Surrogate-model predictions

formula  symmetry  system  theory  remark  result
wurtzite BeO  P6_3mc  Ga–H defect pair (Ga_{Be}–H_{i})  ML-estimated HSE  shallow levels aren't counted  transition level ε(2+/0) measured from the VBM 4.09 eV
HfZrO4  Pc  B on Zr's site next to interstitial Be, an ordered alloy  surrogate HSE  shallow levels aren't counted  transition level ε(3+/2+) measured from the VBM 0.61 eV
diamond cubic Si  Fd-3m  Te on Si's site next to interstitial Cr  surrogate HSE  shallow levels aren't counted  transition level ε(+/0) measured from the VBM 1.1 eV
m-HfO2  -  Re–vacancy defect pair (ReHf–VO)  ML-estimated HSE  shallow levels aren't counted  acceptor ionization energy (0/-) 4.48 eV
hexagonal BN  -  N–vacancy defect pair (NB–VN)  estimated HSE  shallow levels aren't counted  acceptor ionization energy (0/-) 3.97 eV
2H-WSe2  P63/mmc  In on W's site next to Ti on W's site  estimated HSE  shallow levels aren't counted  transition level ε(2-/3-) measured from the VBM 1.04 eV
2H-MoS2  -  Ga–H defect pair (Ga_{Mo}–H_{i})  ML-estimated HSE  shallow levels aren't counted  acceptor ionization energy (0/-) 0.09 eV
alpha-Al2O3  R-3c  Cd on Al's site next to Fe on Al's site  ML-HSE  shallow levels aren't counted  transition level ε(2-/3-) measured from the VBM 7.87 eV